Estimates, from a fitted model

# ML-estimated atomic volume [Å³/atom]; ML-estimated heat of formation [eV/at.]; ML-estimated Debye temperature [kelvins]; ML-estimated heat conductivity [W/(m K)]; ML-estimated elastic modulus [GPa]
FeRh₂F₁₂ (space group P1̄) | 13.09, -1.77, 255, 2.07, 37
CoN3 | 10.31, 0.52, 533, 20.6, 170
ErAl9Si6Ru4 | 15.26, -0.53, 498, 7.6, 210
LaP₃H₂Se₂Cl₁₁ (space group P2₁/c) | 26.1, -1.04, 156, 0.79, 14
K₂InFeReH₁₅ | 11.34, -0.08, 286, 1.20, 31
Be₀.₂₉Zn₀.₇₁Se | 21.0, -0.90, 306, 5.2, 90
CsHSO₃ | 17.47, -1.58, 191, 0.97, 20
DyNiB₄ (space group Pbam) | 9.84, -0.61, 654, 24.9, 340